Predictions of a model fitted to DFT (not first-principles results)

Calculations on Mn3Mo3O16Ti2 (P1, No. 1) with ML-r2SCAN+U yield an energy separation to the next valence band of the same spin of 0.090 eV.